Values estimated by a neural network for materials that may not exist (not calculations).

We ran ML-r²SCAN+rVV10 on BaYAgTe3 (space group Cmcm) and found that its predicted gap slope with log volume is 2.08 eV. When Bi2NiOsO6 (space group C2/m) is calculated with ML-r²SCAN+U, the predicted gap slope with log volume is 1.06 eV. When Ag2MnGeS4 (space group I-4) is calculated with ML-r2SCAN, the predicted gap slope with log volume is -1.83 eV. When Li2Ba6Mn2Ru2O17 (space group P6_3/mmc) is calculated with ML-r²SCAN+U, the predicted gap slope with log volume is 0.89 eV.